Neural-network predictions for known or invented materials (not simulated directly).

compound & functional & remark & ΔEc (AlAs₀.₁₂₅Sb₀.₈₇₅ relative to InAs) [eV] \\
\hline
InAs/AlAs0.125Sb0.875 on In0.25Al0.75Sb(001) & ML-HSE06 + SOC & this method failed a lab check & 1.33 \\